## PbCl2-type calcium difluoride, substitutional Gd on the Ca site, in the growth limit that most favours this defect
ML-r2SCAN with HSE06 band edges results
remark: further charges may be stable
formation energy with Fermi level in mid gap: -2.34 eV